Estimates for ideal, clean interfaces

[ML-estimated r2SCAN+rVV10] I-4 ZnAl2Se4(100) on Ibam SiS2(010): ideal work of separation = 0.15 J/m^2
[ML-estimated r2SCAN+rVV10] film of Ho(10-10) on PdCu₃(100): ideal work of separation = 3.54 J/m^2
[ML-estimated r2SCAN+rVV10] Fm-3m Ag(100) on Pnma SrNbO3(101): ideal work of separation = 1.42 J/m^2
[ML-estimated r2SCAN+rVV10] CuPd(110)–Ti-terminated Ti₂SC(0001) (211 MAX type) interface (remark: this method has passed no lab check, and failed one on pairs that react): ideal work of separation = 4.65 J/m^2
[ML-estimated r2SCAN+rVV10] Fm-3m Co(111) on I-42d CuGaTe2(110) (remark: this method failed a lab check: work of separation): ideal work of separation = 1.7 J/m^2
[ML-estimated r2SCAN+rVV10] film of Ni₃P(110) on Ni₃Se₂(10-11): ideal work of separation = 1.69 J/m^2
[ML-estimated r2SCAN+rVV10] film of t-HfO₂(001) on ZnAl₂O₄(100): ideal work of separation = 2.93 J/m^2
[ML-estimated r2SCAN+rVV10] film of V₃B₂(110) on Tm(0001): ideal work of separation = 4.1 J/m^2
[ML-estimated r2SCAN+rVV10] film of CdSiAs₂(110) on KErTe₂(10-14): ideal work of separation = 0.4 J/m^2
[ML-estimated r2SCAN+rVV10] Sr(001) on AlN(10−10) (wurtzite structure) (remark: this method failed its lab check): ideal work of separation = 1.42 J/m^2
[ML-estimated r2SCAN+rVV10] P63/mmc V2AlC(0001) on P4/nmm TaMoN(001): ideal work of separation = 3.21 J/m^2
[ML-estimated r2SCAN+rVV10] film of Mg₂PN₃(100) on BaMoO₄(101): ideal work of separation = 1.15 J/m^2